Learned estimates of DFT results for materials that may not exist (not first-principles results)

Ni3MnTb2As3 (I4mm)
functional: ML-r2SCAN meta-GGA
reflectance (dip in reflectance): 39.9 %

LaPdSr (P-6m2)
functional: ML-r2SCAN meta-GGA
reflectance (dip in reflectance): 32.2 %

InMg4Sr2Si3 (P-4m2)
functional: ML-r2SCAN meta-GGA
reflectance (dip in reflectance): 38.6 %

Sn2In3AuTi3 (P-62m)
functional: ML-r2SCAN meta-GGA
reflectance (dip in reflectance): 48.5 %

Y6C2NSe3 (C2/m)
functional: ML-r2SCAN meta-GGA
reflectance (dip in reflectance): 22.7 %

PdTi2S4 (C2/m)
functional: ML-r2SCAN meta-GGA
reflectance (dip in reflectance): 32.9 %

InZn3Au4Ca2 (P-4m2)
functional: ML-r2SCAN meta-GGA
reflectance (dip in reflectance): 68.8 %

Ca3Zn4AgGe9Pd4 (Cmm2)
functional: ML-r2SCAN meta-GGA
reflectance (dip in reflectance): 49.7 %

Rh3NiSe8 (C2/m)
functional: ML-r2SCAN+rVV10
reflectance (dip in reflectance): 49.1 %

PdZr3S (Cmcm)
functional: ML-r2SCAN meta-GGA
reflectance (dip in reflectance): 42.0 %

FeAu6Sr2Si (R-3m)
functional: ML-r2SCAN meta-GGA
reflectance (dip in reflectance): 50.1 %

CaPt3As (I4mm)
functional: ML-r2SCAN meta-GGA
reflectance (dip in reflectance): 48.1 %